Machine-learning estimates, not calculations

- Gd3BiO3(100) [C2/m] on top of barium stannate (100) [Pm-3m]: surrogate r²SCAN+rVV10 work of separation per unit area 2 J/m^2
- PrMg2(100) [Fd-3m] on top of yttrium disilicide (001) [I41/amd]: surrogate r²SCAN+rVV10 work of separation per unit area 2.4 J/m^2